Machine-learning estimates, not calculations

Compound	Space group	Case	Theory	Remark	Result
bulk hexagonal BN	-	first-neighbour pair formed by the Fe_i defect and the Be interstitial	estimated HSE06	-	binding energy (positive if they attract) (Be_i(+1) + Fe_i(+1) → Be_i–Fe_i(+2)) 0.27 eV
bixbyite Y2O3	-	complex of In substituting for Y and a Fe_i interstitial	ML-predicted HSE06	shallow levels aren't counted	transition level above valence band (+3/+2) 1.33 eV
La2O3	P-3m1	Ta migration by the interstitial mechanism, hexagonal, charge 0	ML-r2SCAN	-	long-range migration barrier 1.19 eV
silicon	-	As_Si-Be_Si complex	ML-HSE06	-	Fermi-level-dependent binding energy at the conduction band's bottom 1.12 eV
WS2	P63/mmc	migration of interstitial chlorine, bulk 2H, charge +1	ML-estimated HSE06	-	migration barrier 0.9 eV
wurtzite ZnO	P63mc	Ag occupying one Zn site and the Mn_i defect on neighbouring sites	estimated HSE06	shallow levels aren't counted	transition level above valence band (+3/+2) 0.5 eV
3C-SiC	-	S on C's site next to Te on Si's site	ML-HSE06	-	binding energy (positive if they attract) (S_C(+2) + Te_Si(+2) + 2 e⁻ → S_C–Te_Si(+2)) -0.82 eV
wurtzite GaN	P63mc	Al occupying one Ga site with the Na-on-Ga substitution as its nearest neighbour	estimated HSE06	-	equilibrium binding energy at mid-gap 0.04 eV
α-Al2O3	-	C-on-Al substitution with Sn at a site normally held by Al as its nearest neighbour	estimated HSE06	-	charge-conserving binding energy for C_Al(0) + Sn_Al(+1) → C_Al–Sn_Al(+1) 0.74 eV
ZrO2	P21/c	iodine hopping via vacancies, monoclinic, on O's site, paired with a vacancy of O, charge +1	ML-estimated r2SCAN	-	migration energy 2.82 eV
alpha-quartz GeO2	-	Si substituting for Ge and C substituting for Ge on neighbouring sites	ML-predicted HSE06	-	energy released by the reaction C_Ge(0) + Si_Ge(0) → C_Ge–Si_Ge(0) -0.07 eV
LiTaO3	R3c	mobile interstitial Ru, q = +3, rhombohedral	ML-estimated r2SCAN	-	hopping barrier for long-range diffusion 2.91 eV
rutile SnO2	P42/mnm	single Mg atom replacing Sn and Mg at a site normally held by Sn on neighbouring sites	surrogate HSE06	shallow levels aren't counted	transition level below conduction band (-2/-3) 0.66 eV
α-quartz SiO2	-	Br on O's site next to C on Si's site	surrogate HSE06	-	binding energy (positive if they attract) (Fermi level at the conduction band's bottom) 1.54 eV
anatase TiO2	-	extra H atom between lattice sites and interstitial N side by side	ML-predicted HSE06	-	binding energy evaluated at mid-gap 0.01 eV
HfO2	Pca2_1	interstitial vanadium diffusion, polar orthorhombic, q = +3	ML-r²SCAN	-	migration barrier 2.56 eV
bixbyite Sc2O3	-	Na on Sc's site next to Zr on Sc's site	ML-estimated HSE06	-	neutral complex dissociation energy 4.51 eV
zinc-blende AlAs	F-43m	Si atom occupying an Al site next to interstitial Li	surrogate HSE06	shallow levels aren't counted	+2/0 level, VBM-referenced 1.84 eV
CdTe	F-43m	interstitial W diffusion, zinc-blende, charge 0	ML-r2SCAN	-	migration barrier 0.92 eV
β-Ga2O3	-	B at a Ga site next to a Sn atom occupying a Ga site	ML-HSE06	-	binding energy (positive if they attract) (Fermi level at the conduction band's bottom) 0.14 eV
litharge-type SnO	-	C atom occupying an O site next to substitutional P on the O sublattice	estimated HSE06	-	fixed-charge binding energy (q = +4) 2.08 eV
HfSiO4	I41/amd	complex of Ge in place of one Si atom and a N_O substitution	surrogate HSE06	shallow levels aren't counted	location of ε(+5/+4) above the valence band edge 0.92 eV
SrTiO3	-	P substituting O and migrating via a O vacancy in charge state +1, tetragonal	estimated r2SCAN	-	energy barrier for diffusion (excluding formation) 1.77 eV
rock-salt MgO	-	extra C atom between lattice sites and substitutional B on the Mg site on neighbouring sites	surrogate HSE06	-	charge-conserving binding energy for B_Mg(+1) + C_i(+4) → B_Mg–C_i(+5) 0.97 eV